All results below come from a machine-learned surrogate that estimates what the named method would give; none is a calculation or measurement. Some random noise has been added.

The binding energy (neutral pair from neutral constituents, isolated defects minus complex) for a pair made of a native O interstitial and interstitial B in antiferrodistortive strontium titanium trioxide, according to estimated HSE06, is 4.4 eV.
The relaxed work of separation that estimated r2SCAN assigns to a film of Sc (0001) on VB (101) with B at an areal density of 3.0 nm^-2 at the interface (remark: not checked against measurements) is 3.8 J/m^2.
In estimated HSE06, the binding energy (positive if they attract) (between neutral defects) associated with an interstitial cobalt atom next to an interstitial copper atom in diamond cubic silicon (Fd$\bar{3}$m) is 0.77 eV.
For a pair made of a Mo substitutional on Zr and an interstitial Na atom in baddeleyite (ZrO2), the binding energy of the complex for neutral pair from neutral constituents (positive = bound) at the estimated HSE06 level of theory is 3.84 eV.
Modelling a defect pair in WSe<sub>2</sub> monolayer with the Se vacancy next to the Bi_W substitutional defect with estimated HSE06, one finds that the pair binding energy (neutral charge states, negative if unbound) is 1.8 eV.
